Estimated by a model fitted to DFT

When palladium monosilicide (101) deposited on lanthanum dihydride (111) is calculated with estimated r²SCAN+rVV10, the work of separation W_sep is 2.08 J m-2. We ran estimated r²SCAN+rVV10 on NaInSe2(10-14) deposited on lithium chloride (100) and found that its work of separation W_sep is 0.3 J m-2. We ran estimated r²SCAN+rVV10 on Cu3Al(001) deposited on Ba2ZnN2(001) (remark: this method failed a lab check: work of separation) and found that its work of separation W_sep is 1.73 J m-2. When P-6m2 WC(11-20) on P63/mmc Tm(10-10) is calculated with estimated r²SCAN+rVV10, the work of separation W_sep is 3.96 J m-2. When TiRe(100) deposited on monoclinic bismuth vanadate (010) is calculated with estimated r²SCAN+rVV10 (remark: this method failed a lab check: work of separation), the work of separation W_sep is 2.46 J m-2. We ran estimated r²SCAN+rVV10 on TiGa3(101) deposited on tantalum nitride (10-10) (P-62m) and found that its work of separation W_sep is 3.48 J m-2. When Ni3Sn4(001) deposited on ThRh3(111) is calculated with estimated r²SCAN+rVV10, the work of separation W_sep is 2.97 J m-2. We ran estimated r²SCAN+rVV10 on gadolinium scandate (100) deposited on neodymium disulfide (010) and found that its work of separation W_sep is 1.11 J m-2.